Machine-learning estimates, not calculations

Crystal	Method	Remark	Result
Fm-3m TaN (100)/I-42m Cu2ZnSiTe4 (001)	ML-estimated r2SCAN+rVV10	this method failed a lab check: work of separation	work of separation (WoS) 1.06 J/m^2
Rh (111)–Ta-terminated TaN (10−12) (tungsten carbide type) interface	ML-estimated r2SCAN+rVV10	this method has passed no lab check, and failed one on pairs that react	interfacial cleavage energy 5.22 J/m^2
Pnma NiGe (001)/Fm-3m CaSe (100)	ML-estimated r2SCAN+rVV10	this method failed a lab check: work of separation	work of separation (WoS) 0.64 J/m^2
Immm V3B4 (110)/Fd-3m LiGa (100)	ML-estimated r2SCAN+rVV10	-	work of separation (WoS) 2.75 J/m^2